Estimated by a model fitted to DFT

{"formula": "TiTe2 (0001) on top of ZnPdF6 (0001)", "xc": "ML-r²SCAN+rVV10", "remark": "this method failed a lab check: work of separation", "work of separation [J/m²]": 0.5}
{"formula": "GdTaO4 (001) on top of Ta3N5 (110)", "xc": "ML-r²SCAN+rVV10", "work of separation [J/m²]": 1.5}
{"formula": "NbRu (110) on top of Pd (100)", "xc": "ML-r²SCAN+rVV10", "work of separation [J/m²]": 5.4}
{"formula": "ZrSiSe (001) on top of MgCu2 (100)", "xc": "ML-r²SCAN+rVV10", "work of separation [J/m²]": 1.2}
{"formula": "Sn (100) on top of Ni (100)", "xc": "ML-r²SCAN+rVV10", "work of separation [J/m²]": 3.2}
{"formula": "TbHg (110) on top of Ag3Sn (100)", "xc": "ML-r²SCAN+rVV10", "work of separation [J/m²]": 1.9}
{"formula": "Co2MnAl (111) on top of Hf2S (0001)", "xc": "ML-r²SCAN+rVV10", "work of separation [J/m²]": 4.7}
{"formula": "WC (11-20) on top of HoTe (100)", "xc": "ML-r²SCAN+rVV10", "work of separation [J/m²]": 2.1}
{"formula": "TaAs (101) on top of TaP (103)", "xc": "ML-r²SCAN+rVV10", "work of separation [J/m²]": 2.2}
{"formula": "HfTe2 (0001) on top of LuMg (111)", "xc": "ML-r²SCAN+rVV10", "work of separation [J/m²]": 1.4}
{"formula": "TbN (100) on top of NaErS2 (10-14)", "xc": "ML-r²SCAN+rVV10", "work of separation [J/m²]": 1}
{"formula": "P4/mmm NbIr(110) on I4/mmm Ba2ZrO4(110)", "xc": "ML-r²SCAN+rVV10", "remark": "this method failed a lab check: work of separation", "work of separation [J/m²]": 1.8}
{"formula": "GaO2H (100) on top of PbCl2 (100)", "xc": "ML-r²SCAN+rVV10", "work of separation [J/m²]": 0.4}
{"formula": "Co2FeAl (110) on top of Lu2Ti2O7 (110)", "xc": "ML-r²SCAN+rVV10", "remark": "this method failed a lab check: work of separation", "work of separation [J/m²]": 1}
{"formula": "ZrMo2 (100) on top of GeS (001)", "xc": "ML-r²SCAN+rVV10", "remark": "this method failed a lab check: work of separation", "work of separation [J/m²]": 3.1}
{"formula": "P63/mmc Co(10-10) on R-3m CaGa2As2(10-14)", "xc": "ML-r²SCAN+rVV10", "remark": "this method failed a lab check: work of separation", "work of separation [J/m²]": 2.3}